Surrogate-model predictions

We ran surrogate HSE06 on the P_O-Sn_Hf complex in monoclinic HfO2 and found that its complex binding energy for total charge -1 is 0.83 eV.